Estimated by a model fitted to DFT

compound	space group	system	functional	remark	result
alpha-calcium difluoride	-	H in an interstitial position paired with N replacing F	ML-HSE06 hybrid DFT	shallow levels aren't counted	trap depth Ec − Et (+/0) 6.92 eV
gallium monoarsenide	-	Na in an interstitial position paired with Zr replacing Ga	estimated HSE06 hybrid DFT	shallow levels aren't counted	trap depth Ec − Et (2+/0) 0.13 eV
4H-carborundum	-	B replacing Si paired with Ag replacing Si	ML-estimated HSE06 hybrid DFT	-	binding energy Eb (positive means attraction) for (Ag_Si-B_Si)[-] from Ag_Si[0] + B_Si[-] 0.54 eV
alpha-Al2O3	R-3c	Ta on Al's site next to interstitial Co	surrogate HSE06 hybrid DFT	-	binding energy Eb (positive means attraction) for (Ta_Al-Coᵢ)[3-] from Ta_Al[2-] + Coᵢ[-] 1.62 eV